Surrogate-model predictions

film of cubic NiAl(111) on hexagonal Sc2O2S(0001) by ML-r²SCAN+rVV10 (remark: this method failed a lab check: work of separation) -> work of separation 1.28 J/m²
Sc(0001)/KTaO3(110) (cubic perovskite type) interface by ML-r²SCAN+rVV10 (remark: this method failed a lab check: a work of adhesion's change between two substrates) -> work of separation 2.41 J/m²